Within ML-r2SCAN+rVV10, HfWSe4 (space group C2/m) is found to have an imaginary part of the interband dielectric function at 1.5 eV of 6.9.
the cubic LiCl (100)/monoclinic ScNbO4 (010) interface was studied in ML-r2SCAN+rVV10 with HSE06 band edges, where its conduction band step from ScNbO4 to LiCl equals 3.03 eV.